Estimates, from a fitted model

For each compound: ML-estimated a lattice parameter [Å]; ML-estimated enthalpy of formation ΔH_f [eV per atom]; ML-estimated melting point [kelvin]; ML-estimated thermal conductivity κ [W/m·K]; ML-estimated Young's modulus [gigapascals]
cubic K₀.₉₇Rb₀.₀₃CdF₃ [Pm3̄m] 4.438 -2.7 1200 3.2 60
GdLaCo10 [P6/mmm] 6.59 -0.11 1500 14 128
trigonal Sn₃Cr₆K₂Te₁₄ [P3̄m1] 7.81 -0.47 1100 1.0 42.4
tetragonal SrSmSbO [P4/nmm] 4.478 -2.3 2000 2.1 81
trigonal Li₂O₄SiBa₀.₂Sr₀.₈ [P3₁21] 6.76 -3.0 1700 2.1 122
hexagonal Ti₂Al₀.₈Sn₀.₂Ag [P6₃/mmc] 5.483 -0.28 1500 7.0 134
cubic CuFe₄ZnS₈ [Fd3̄m] 9.92 -0.60 1300 3.0 93
trigonal TaSe₀.₆₅Te₁.₃₅ [P3̄m1] 3.624 -0.58 1500 5.5 60
trigonal CuN₁₄ [P3m1] 8.19 0.61 250 2.7 13.7
cubic AlNiCuAu [Fm3̄m] 5.670 -0.33 1300 73 127
hexagonal Ce₁.₈₃Gd₁.₁₇Rh₂C₆ [P6₃/m] 5.749 -0.44 1900 5.4 143
cubic Ti₀.₄₁Al₀.₅₉N [Fm3̄m] 3.875 -1.6 2300 24 441
Mg0.94Au0.06 [P63/mmc] 7.66 -0.06 820 70 53
InLa4ScSe9 [P43212] 10.26 -1.9 1600 0.65 71
Au2SbTb [Fm-3m] 6.51 -0.73 1400 20 62
Ce2AlH4 [I4/mcm] 6.35 -0.61 1200 2.8 96
tetragonal BiOBr₀.₈₁I₀.₁₉ [P4/nmm] 3.962 -1.1 890 0.9 55
cubic Co₂₃V₆ [Fm3̄m] 4.901 -0.09 1500 27 238
hexagonal PtAlSm [P6̄2m] 7.16 -1.1 1800 12 93
rhombohedral InYTe₃ [R3̄c] 8.14 -1.0 1200 0.9 35.8
trigonal AlGeHMg [P3m1] 4.054 -0.19 870 5.7 73
tetragonal CdC₄N₈H₆ [I4₁/a] 11.60 0.04 500 1.9 22.7
SrZn2Ge1.75Pb0.25 [I4/mmm] 4.488 -0.38 1100 14 82
hexagonal Tm₁.₉₇Yb₀.₀₃Ni₀.₈₇Si₂.₉₅ [P6/mmm] 5.750 -0.8 1800 14 167
cubic Ho₀.₉Nd₀.₁N [Fm3̄m] 5.812 -1.9 2800 4.4 284
Lu4Si6Ru7 [Im-3m] 8.22 -0.8 2200 13 217
tetragonal Bi₂VZr₄ [I4/mcm] 10.18 -0.48 1700 2.4 120
cubic Co₀.₁₁Zn₀.₈₉In₂O₄ [Fd3̄m] 9.03 -1.9 2100 9 165
Yb7Ni4Sn13 [P4/m] 9.81 -0.61 1200 13 83
rhombohedral Ni₀.₂Mg₀.₈Cl₂ [R3̄m] 4.648 -1.9 990 2.6 37.7
tetragonal InEu₂As₂ [P4/mbm] 8.29 -1.1 1500 1.4 70
SeScCo4B4 [P4/mmm] 4.775 -0.56 1800 16 272